# ML estimates for possibly hypothetical materials

1. largely disordered Cd3Al on amorphous SiO2: ML-DFT (r2SCAN) (remark: a learned potential made the glass; this method failed a lab check) effective work function 3.86 eV
2. Ru3Lu on amorphous HfO2: ML-DFT (r2SCAN) (remark: a learned potential made the glass; this method failed a lab check) effective work function 3.84 eV
3. Au3W on amorphous Al2O3: ML-DFT (r2SCAN) (remark: a learned potential made the glass; this method failed a lab check) effective work function 4.72 eV
4. film of Mg₃Sr on a-Al₂O₃: ML-DFT (r2SCAN) (remark: a learned potential made the glass; this method failed a lab check) effective work function 3.30 eV
5. film of crystalline Zn₃CuC₄ on a-Al₂O₃, with 7 O/nm² at the interface: ML-DFT (r2SCAN) (remark: a learned potential made the glass; this method failed a lab check) effective work function 4.85 eV
6. film of AuRe on a-HfO₂, with 4.5 O/nm² at the interface: ML-DFT (r2SCAN) (remark: a learned potential made the glass; this method failed a lab check) effective work function 5.32 eV
7. film of NiTa on a-HfSiO₄: ML-DFT (r2SCAN) (remark: a learned potential made the glass; this method failed a lab check) effective work function 4.26 eV
8. film of crystalline Hf₃TaN₄ on a-HfO₂, with 4.5 O/nm² at the interface: ML-DFT (r2SCAN) (remark: a learned potential made the glass; this method failed a lab check) effective work function 3.97 eV
9. film of crystalline Ag₃TiC₄ on a-HfSiO₄, with 4.5 O/nm² at the interface: ML-DFT (r2SCAN) (remark: a learned potential made the glass; this method failed a lab check) effective work function 4.58 eV
10. film of CdRu on a-HfO₂, with 2 O/nm² at the interface: ML-DFT (r2SCAN) (remark: a learned potential made the glass; this method failed a lab check) effective work function 4.38 eV
11. film of crystalline Ti₃AlN₄ on a-HfO₂, with 4.5 O/nm² at the interface: ML-DFT (r2SCAN) (remark: a learned potential made the glass; this method failed a lab check) effective work function 4.84 eV
12. film of Mo₃Al on a-Al₂O₃, with 4.5 O/nm² at the interface: ML-DFT (r2SCAN) (remark: a learned potential made the glass; this method failed a lab check) effective work function 4.45 eV
13. film of HfCu on a-HfO₂: ML-DFT (r2SCAN) (remark: a learned potential made the glass; this method failed a lab check) effective work function 3.56 eV
14. film of crystalline Ru₃Ag on a-HfO₂: ML-DFT (r2SCAN) (remark: a learned potential made the glass; this method failed a lab check) effective work function 4.48 eV
15. crystalline Hf3Ca on amorphous Al2O3: ML-DFT (r2SCAN) (remark: a learned potential made the glass; this method failed a lab check) effective work function 3.33 eV
16. film of crystalline TaAlN₂ on a-Al₂O₃: ML-DFT (r2SCAN) (remark: a learned potential made the glass; this method failed a lab check) effective work function 4.03 eV
17. film of crystalline Hf₃AlC₄ on a-Al₂O₃: ML-DFT (r2SCAN) (remark: a learned potential made the glass; this method failed a lab check) effective work function 3.65 eV
18. film of crystalline BiZrN₂ on a-HfO₂: ML-DFT (r2SCAN) (remark: a learned potential made the glass; this method failed a lab check) effective work function 4.00 eV
19. film of MgPt on a-HfSiO₄: ML-DFT (r2SCAN) (remark: a learned potential made the glass; this method failed a lab check) effective work function 3.95 eV
20. film of W₃Lu on a-HfO₂, with 7 O/nm² at the interface: ML-DFT (r2SCAN) (remark: a learned potential made the glass; this method failed a lab check) effective work function 3.62 eV
21. film of Ni₃Mo on a-ZrO₂: ML-DFT (r2SCAN) (remark: a learned potential made the glass; this method failed a lab check) effective work function 4.35 eV
22. TiMn3 on amorphous ZrO2: ML-DFT (r2SCAN) (remark: a learned potential made the glass; this method failed a lab check) effective work function 3.95 eV
23. film of largely disordered TiZr on a-ZrO₂, with 4.5 O/nm² at the interface: ML-DFT (r2SCAN) (remark: a learned potential made the glass; this method failed a lab check) effective work function 3.54 eV
24. film of crystalline AgIr on a-HfO₂: ML-DFT (r2SCAN) (remark: a learned potential made the glass; this method failed a lab check) effective work function 4.64 eV
25. film of Pt₃Sb on a-ZrO₂: ML-DFT (r2SCAN) (remark: a learned potential made the glass; this method failed a lab check) effective work function 4.85 eV
26. film of TiZr on a-ZrO₂: ML-DFT (r2SCAN) (remark: a learned potential made the glass; this method failed a lab check) effective work function 3.73 eV
27. film of Zn on a-SiO₂: ML-DFT (r2SCAN) (remark: a learned potential made the glass; this method failed a lab check) effective work function 4.08 eV
28. crystalline Mo3Ti on amorphous HfO2: ML-DFT (r2SCAN) (remark: a learned potential made the glass; this method failed a lab check) effective work function 3.90 eV
29. crystalline Ir3Pt on amorphous Al2O3 with 7 O/nm² between them: ML-DFT (r2SCAN) (remark: a learned potential made the glass; this method failed a lab check) effective work function 6.49 eV
30. crystalline La3ReN4 on amorphous SiO2: ML-DFT (r2SCAN) (remark: a learned potential made the glass; this method failed a lab check) effective work function 3.16 eV
31. film of largely disordered Au₃Al on a-ZrO₂: ML-DFT (r2SCAN) (remark: a learned potential made the glass; this method failed a lab check) effective work function 4.18 eV
32. Cu3W on amorphous HfO2: ML-DFT (r2SCAN) (remark: a learned potential made the glass; this method failed a lab check) effective work function 3.96 eV